Estimates, from a fitted model

The ML-estimated lattice parameter of Tl2Sb2FeO7 [P-42_1m, no. 113] is 8.05 Å.

The ML-estimated modulus of compression of Mo0.23Nb0.77Te2 is 42.9 GPa.

The ML-estimated band-gap energy of F1.7Br0.3 is 4.59 eV.

The ML-estimated lattice constant c of TeCl2 (P-3m1, no. 164) is 5.66 Å.